1. CaY2Ir9 [R-3m, rhombohedral], (01-12) facet: ML-r2SCAN meta-GGA mean tensile surface stress (τ11 + τ22)/2 2.5 N/m
2. RhCoGa2 [Cmcm, orthorhombic], (021) facet: ML-r2SCAN meta-GGA mean tensile surface stress (τ11 + τ22)/2 3.1 N/m
3. Ba5In2Bi [I4/mcm], (100) surface: ML-r2SCAN meta-GGA mean tensile surface stress (τ11 + τ22)/2 0.2 N/m
4. Na2FeF6 [C2/m, monoclinic], (31-2) facet: ML-r2SCAN meta-GGA mean tensile surface stress (τ11 + τ22)/2 0.4 N/m